Machine-learning estimates, not calculations

At the ML-predicted HSE06 level, a Co atom at an interstitial site beside Au on the Si site in diamond cubic Si (remark: shallow levels aren't counted) shows a 0/-1 level, VBM-referenced of 0.76 eV.
At the ML-predicted HSE06 level, the Lu_Hf substitutional defect directly beside the S_O substitutional defect in polar orthorhombic HfO2 (remark: shallow levels aren't counted) shows a E(-1/-2) − E_VBM of 5.89 eV.
According to ML-estimated HSE06, a nearest-neighbor pair of a Zr interstitial and a F_O substitution in monoclinic ZrO2 has a reaction energy gain for F_O(+1) + Zr_i(+4) → F_O–Zr_i(+5) of -0.68 eV.
According to ML-estimated HSE06, the B-on-Si substitution immediately neighbouring the Ge_Si substitutional defect in Si2N2O in Cmc21 (remark: shallow levels aren't counted) has a +1/0 level, VBM-referenced of 0.24 eV.